Machine-learning estimates, not calculations

Task: estimate the estimated r2SCAN result for As(i) [-1] in 4H-SiC.
Answer: migration barrier 1.69 eV